These calculated values have been blurred a little, so none is exact

{"compound": "orthorhombic disilicon dinitride oxide", "space_group": "#36", "system": "F-P pair (F_{O}–P_{Si})", "method": "approximate DFT-HSE06", "transition level above valence band (0/-2) [eV]": 4.55}